Calculated results with some random noise added

Calculations on a Si$_{\mathrm{As}}$-In$_{\mathrm{Ga}}$ pair in zinc-blende gallium arsenide (F$\bar{4}$3m, cubic) with approximate DFT-HSE06 (remark: In_Ga–Si_As(0) may not be converged) yield an E$_{CBM}$ - E(−1/0) of 0.73 eV.
Calculations on a Ge$_{\mathrm{Y}}$-Al$_{\mathrm{Y}}$ pair in cubic yttria with approximate DFT-HSE06 (remark: some electrons of Al_Y–Ge_Y(-3) may be the host's own) yield an E(−3/−1) - E$_{VBM}$ of 5.21 eV.